According to ML-r²SCAN, Sr2Ir2GaSn3 (Cm, monoclinic) has a plasma energy of 3.9 eV.
According to ML-r²SCAN+rVV10 with HSE06 band edges, CdSnAs2(110) on top of Cd2TiO4(001) [Imma] [spinel (100)] has a VBM of CdSnAs2 relative to Cd2TiO4 of 2.0 eV.